Estimates, from a fitted model

At 300 K, Zn0.89Hg0.11Se has an ML-estimated band gap of 2.24 eV.

The ML-estimated fundamental gap of CdH2.88Li0.12NO5 is 4.26 electronvolts.

Note that the room-temperature ML-estimated band gap of Gd0.99Pr0.01MnAsO is 0.78 eV.

The ML-estimated fundamental band gap of MnAsS1.8O1.2 (C2/m) is generally given as 1.55 eV.

HGa0.99In0.01S2 exhibits an ML-estimated band gap of 3.32 electronvolts.

KSnAsO4 has an ML-estimated fundamental band gap of 4.28 eV at room temperature.

Reminder to self: ML-estimated band gap energy of RbAs0.7V0.3ZnO4 = 3.3 eV.

Chapter 3 focuses on Lu4Ti(SeO)4, with an ML-estimated fundamental gap of 0.14 eV.